Machine-learning estimates, not calculations

Ti (0001) with an In (110) overlayer was studied in estimated r²SCAN+rVV10, where its W_sep equals 2.7 J/m^2.

ZnGeN₂ (010) with a Pd₄Se (100) overlayer was studied in estimated r²SCAN+rVV10 (remark: this method failed a lab check: work of separation), where its W_sep equals 2.6 J/m^2.

ZrH₂ (101) with a Ti₃Se₄ (112̄0) overlayer was studied in estimated r²SCAN+rVV10, where its W_sep equals 1.1 J/m^2.

the Pb (001)/HfSi (111) interface was studied in estimated r²SCAN+rVV10 (remark: this method has passed no lab check, and failed one on pairs that react), where its W_sep equals 1.4 J/m^2.

Within estimated r²SCAN+rVV10, Pm-3m Fe4N(100) on P-3m1 Ta2C(0001) is found to have a W_sep of 5.4 J/m^2.

Within estimated r²SCAN+rVV10, RuAl₂ (001) with a Hf₅Ge₃ (0001) overlayer (remark: this method failed a lab check: work of separation) is found to have a W_sep of 2.8 J/m^2.

Within estimated r²SCAN+rVV10, CuSbS₂ (001) with a Mg₂SiO₄ (101) overlayer is found to have a W_sep of 1.1 J/m^2.

Pm-3m YAg(100) on Pnma ThSe2(101) was studied in estimated r²SCAN+rVV10 (remark: this method failed a lab check: work of separation), where its W_sep equals 1.7 J/m^2.

Within estimated r²SCAN+rVV10, YCo₅ (0001) with a Bi₃Se₄ (0001) overlayer is found to have a W_sep of 2.1 J/m^2.

Within estimated r²SCAN+rVV10, ScCl₃ (0001) with a TaTe₂ (201̄) overlayer (remark: this method failed a lab check: work of separation) is found to have a W_sep of 0.2 J/m^2.

I4/mmm WSi2(101) on I41/amd Sn(110) was studied in estimated r²SCAN+rVV10, where its W_sep equals 2.1 J/m^2.

Within estimated r²SCAN+rVV10, Pm (0001) with a HfMo₂ (111) overlayer is found to have a W_sep of 3.4 J/m^2.

Cu (110) with an Ir (111) overlayer was studied in estimated r²SCAN+rVV10, where its W_sep equals 3.9 J/m^2.

hexagonal C (0001) with a SrGa₄ (103) overlayer was studied in estimated r²SCAN+rVV10, where its W_sep equals 0.3 J/m^2.

Within estimated r²SCAN+rVV10, As (0001) with a TiAl (101) overlayer is found to have a W_sep of 1.5 J/m^2.

Within estimated r²SCAN+rVV10, La(111) on MgO(110) (rock salt structure) (remark: this method failed a lab check: a work of adhesion's change between two substrates) is found to have a W_sep of 2 J/m^2.

WB (112) with a CuAl (001) overlayer was studied in estimated r²SCAN+rVV10, where its W_sep equals 3 J/m^2.

the Pb (001)/Ti-terminated Ti₂AlN (0001) interface was studied in estimated r²SCAN+rVV10 (remark: this method has passed no lab check, and failed one on pairs that react), where its W_sep equals 2.6 J/m^2.

Na₂O (111) with an Al (100) overlayer was studied in estimated r²SCAN+rVV10 (remark: this method failed a lab check: work of separation), where its W_sep equals 0.4 J/m^2.

Within estimated r²SCAN+rVV10, Gd₂BiO₂ (001) with a HoMg (110) overlayer is found to have a W_sep of 2.3 J/m^2.

Within estimated r²SCAN+rVV10, cubic SrZrO₃ (110) with an AuSn (101̄1) overlayer (remark: this method failed a lab check: work of separation) is found to have a W_sep of 0.9 J/m^2.

Sc₅Si₃ (101̄0) with a ScGe₂ (021) overlayer was studied in estimated r²SCAN+rVV10, where its W_sep equals 2.7 J/m^2.

Within estimated r²SCAN+rVV10, Fm-3m Au(111) on Pnma SrH2(001) (remark: this method failed a lab check: work of separation) is found to have a W_sep of 1.1 J/m^2.

CoSi (100) with a RuAl (100) overlayer was studied in estimated r²SCAN+rVV10, where its W_sep equals 5.1 J/m^2.